Machine-learning estimates, not calculations

1. B2 TbMg(111)/hexagonal Pd2Si(0001) interface: surrogate r2SCAN+rVV10 work of separation 3 J m⁻²
2. Ce(001) on TiSi2(001) (C54 structure): surrogate r2SCAN+rVV10 (remark: this method has passed no lab check, and failed one on pairs that react) work of separation 2.59 J m⁻²
3. rock-salt TbTe(100)/rhombohedral KErTe2(10-11) interface: surrogate r2SCAN+rVV10 (remark: this method failed a lab check: work of separation) work of separation 0.46 J m⁻²
4. cubic La(100)/orthorhombic LaCrO3(001) interface: surrogate r2SCAN+rVV10 (remark: this method failed a lab check: work of separation) work of separation 2.64 J m⁻²